{"compound": "LaNiAl9", "space_group": "P6_3/mmc", "method": "ML-r2SCAN", "electron-phonon resistivity at 300 K [uOhm cm]": 21.7}
{"compound": "Ag3Cu", "space_group": "R-3m", "method": "ML-r2SCAN", "electron-phonon resistivity at 300 K [uOhm cm]": 2.72}